# Learned estimates of DFT results for possibly hypothetical materials (not calculations)

Ti2VN3 (P6_3/mmc) by ML-DFT (r2SCAN) -> magnitude of the spin polarization at the Fermi level 0.0 %
CsNaSiSe3 (C2/m) by ML-r2SCAN+rVV10 shifted to the HSE06 gap -> estimated excess of the optical onset over the energy gap 0.464 eV
Pt8AuB5 (C2/m) by ML-DFT (r2SCAN) -> formation energy E_f calculated with spin–orbit coupling (SOC) -0.17 eV/atom
C13H11CdCl2NO5 (P2_1) by ML-r2SCAN+rVV10 shifted to the HSE06 gap -> α_dir(589 nm) 0.0 per μm